Crystal  Space group  Functional  ε2 at 2 eV excluding the intraband (Drude) term
orthorhombic CoTaHf  Fddd  ML-DFT-r2SCAN  25.3
tetragonal Co5Zr4Sc  P4/mmm  ML-DFT-r2SCAN  15.9
LaBaMgGa  P4mm  ML-DFT-r2SCAN  17.4
monoclinic Zn2Cu3Ca2  C2/m  ML-DFT-r2SCAN  7.6
rhombohedral Pd9Co17Al39Sr9  R3m  ML-DFT-r2SCAN  16.2
monoclinic Sc4ONS2  P2/m  ML-DFT-r2SCAN  6.49
orthorhombic Ga2AgPt  Cmcm  ML-DFT-r2SCAN  17.5
Nb4Rh5Cu  P4/mmm  ML-DFT-r2SCAN  32.5
orthorhombic Pa2VC  Cmcm  ML-DFT-r2SCAN  26.8
orthorhombic SiNi8Rh14  Immm  ML-DFT-r2SCAN  27.4
hexagonal Bi2PtAgBa2  P-6m2  ML-r2SCAN+rVV10  11.9
InZrS2  P3m1  ML-r2SCAN+rVV10  5.42
trigonal PtRu2Co2AlMn2  P-3m1  ML-DFT-r2SCAN  26.8
orthorhombic S6RhPt5  Immm  ML-DFT-r2SCAN  17.1
hexagonal Ni9CuGaZn3Pa6Sr  P63/mmc  ML-DFT-r2SCAN  25.4
rhombohedral GeBiZrSe  R3m  ML-r2SCAN+rVV10  15.7